Estimated by a model fitted to DFT

estimated HSE06 run on 4H-SiC, Sb–Ti complex (Sb_Si–Ti_Si) finished: Eb (p-type limit, EF = Ev, positive = bound) = 0 eV
ML-predicted HSE06 run on alpha-quartz SiO₂ in P3₂21, No. 154, vacancy–N complex (V_Si–Nᵢ) finished: Eb ((V_Si-Nᵢ)′ formed from V_Si× + Nᵢ′, positive = bound) = 4.91 eV
ML-HSE06 run on monoclinic HfO₂, Ag–Zr complex (Ag_Hf–Zr_Hf) (remark: shallow levels aren't counted) finished: (0/1−) charge transition level above the VBM = 0.89 eV
surrogate HSE06 run on monoclinic Ga₂O₃, Hf–Co complex (Hf_Ga–Coᵢ) finished: Eb (neutral defects, positive = bound) = -0.49 eV
estimated HSE06 run on hexagonal GaN, O–Ti complex (O_N–Ti_Ga) finished: Eb (neutral defects, positive = bound) = 0.24 eV
ML-predicted HSE06 run on β-Si₃N₄, Be–vacancy complex (Be_Si–V_Si) finished: Eb ((Be_Si-V_Si)× formed from Be_Si× + V_Si×, positive = bound) = 1.79 eV
ML-predicted HSE06 run on h-BN in P63/mmc, Cu on B's site next to F on N's site finished: Eb (neutral defects, positive = bound) = 6.47 eV
surrogate r²SCAN run on θ-Al₂O₃ in C2/m, No. 12, Cu diffusing interstitially, q=+2 finished: migration barrier = 0.33 eV